Estimates for ideal, clean interfaces

Compound, Functional, Remark, Work of separation [J/m²]
ZrSi(001) on a Sc2C(0001) substrate, estimated r2SCAN+rVV10, -, 2.4
Al(001) on a WO2(100) substrate, estimated r2SCAN+rVV10, "this method has passed no lab check, and failed one on pairs that react", 2.08
Pnma Cr3C2(001) on Pm-3m TiIr3(110), estimated r2SCAN+rVV10, -, 5.48
P42/mnm GeO2(110) on Fm-3m SnF3(110), estimated r2SCAN+rVV10, -, 0.88
VN(100) on a BeO(11-20) substrate, estimated r2SCAN+rVV10, this method failed a lab check: work of separation, 0.54
Ba(110) on Sr-ended SrZrO3(101) (orthorhombic perovskite structure), estimated r2SCAN+rVV10, this method failed a lab check: a work of adhesion's change between two substrates, 0.8
InP(110) on a MgB7(010) substrate, estimated r2SCAN+rVV10, -, 2.66
P213 PtAl(100) on P-3m1 PtSe2(0001), estimated r2SCAN+rVV10, -, 0.93
Ca4Al6O13(100) on a LaOF(001) substrate, estimated r2SCAN+rVV10, -, 0.81
body-centered cubic W(110) on a Rb2Te(110) substrate, estimated r2SCAN+rVV10, this method failed a lab check: work of separation, 0.95
Ti3AlC2(0001) on a Hf(0001) substrate, estimated r2SCAN+rVV10, -, 4.21
Nb3B2(100) on a SiTe2(0001) substrate, estimated r2SCAN+rVV10, -, 2.61
P-62m Pd2Si(10-10) on Fm-3m Cu(110), estimated r2SCAN+rVV10, -, 3.33
Nb3Au(100) on an Y3TaO7(100) substrate, estimated r2SCAN+rVV10, this method failed a lab check: work of separation, 1.97
Pd(110) on a PdCoO2(0001) substrate, estimated r2SCAN+rVV10, -, 3.65
ScNi2(100) on a Ba2PbO4(001) substrate, estimated r2SCAN+rVV10, this method failed a lab check: work of separation, 2.57
β-Co(100) on an IrO2(110) substrate, estimated r2SCAN+rVV10, -, 2.98
BiNbO4(010) on a TiO2(101) [I41/amd] substrate, estimated r2SCAN+rVV10, -, 0.36
P-3m1 Ta2C(01-11) on Pm-3m LaMg(110), estimated r2SCAN+rVV10, -, 2.57
P63/mmc V2AlC(0001) on Pmmn Cu3Al(001), estimated r2SCAN+rVV10, -, 4.26
ZrN(100) on a TiIr3(110) substrate, estimated r2SCAN+rVV10, -, 3.42
CuAl2(101) on a Rh(111) substrate, estimated r2SCAN+rVV10, -, 4.46
BaS(100) on a PbTe(110) substrate, estimated r2SCAN+rVV10, -, 0.43
Co2Si(001) on a Bi4Se3(0001) substrate, estimated r2SCAN+rVV10, -, 1.81
Pm-3m TiTc(111) on I4/mmm Bi2O2Te(103), estimated r2SCAN+rVV10, this method failed a lab check: work of separation, 3.07
YSb(100) on a BaNb4O6(001) substrate, estimated r2SCAN+rVV10, -, 1.37
cubic SrZrO3(100) on a MgGeP2(001) substrate, estimated r2SCAN+rVV10, -, 1.48
Cmce CoGe2(201) on I4/mmm TiGa3(112), estimated r2SCAN+rVV10, -, 2.32
CuSe2(101) on a BiOCl(001) substrate, estimated r2SCAN+rVV10, this method failed a lab check: work of separation, 0.21
cubic ZnS(110) on a NdN(100) substrate, estimated r2SCAN+rVV10, -, 0.9
YCo5(11-21) on a BaPd(010) substrate, estimated r2SCAN+rVV10, -, 2
Hf3AlN(010) on an YZn(111) substrate, estimated r2SCAN+rVV10, -, 3.2